Surrogate-model predictions

Calculations on a Sr (001) coating on wurtzite-type BeO (11−20) with ML-predicted r2SCAN+rVV10 (remark: this method failed a lab check: a work of adhesion's change between two substrates) yield a work of separation of 0.47 J/m².
Calculations on P42/mnm CrO2 (101) on top of P63mc GaN (10-10) with ML-predicted r2SCAN+rVV10 (remark: this method failed a lab check: work of separation) yield a work of separation of 1.6 J/m².
Calculations on Pm-3m TmIn3 (100) on top of I4/mmm TiH2 (112) with ML-predicted r2SCAN+rVV10 yield a work of separation of 1.98 J/m².
With ML-predicted r2SCAN+rVV10, we obtain for Pnma Fe3C (010) on top of Pnma PtSi (101) a work of separation of 3.98 J/m².
With ML-predicted r2SCAN+rVV10, we obtain for Pm-3m LaPb3 (100) on top of P4132 Ta3Al2C (100) a work of separation of 2.55 J/m².
With ML-predicted r2SCAN+rVV10, we obtain for Pnma NiSi (001) on top of Fm-3m LiCl (100) (remark: this method failed a lab check: work of separation) a work of separation of 0.36 J/m².
Calculations on P-3m1 Ta2C(10-10) on Fm-3m Cu(110) with ML-predicted r2SCAN+rVV10 yield a work of separation of 3.93 J/m².
With ML-predicted r2SCAN+rVV10, we obtain for P63/mmc RhTe (10-10) on top of Fm-3m PbTe (110) (remark: this method failed a lab check: work of separation) a work of separation of 0.44 J/m².
With ML-predicted r2SCAN+rVV10, we obtain for a Na (110) coating on SiO2 (100) (rutile type) (remark: this method failed a lab check: a work of adhesion's change between two substrates) a work of separation of 0.73 J/m².
Calculations on P-3m1 PtSe2 (0001) on top of P21/m Ir4Si5 (100) with ML-predicted r2SCAN+rVV10 yield a work of separation of 1.08 J/m².
Calculations on Cmcm TiSi2(021) on P63/mmc Ti(10-10) with ML-predicted r2SCAN+rVV10 yield a work of separation of 4.09 J/m².
Calculations on I4/mcm Cr5B3 (101) on top of P63/mmc Dy (10-10) with ML-predicted r2SCAN+rVV10 yield a work of separation of 4.17 J/m².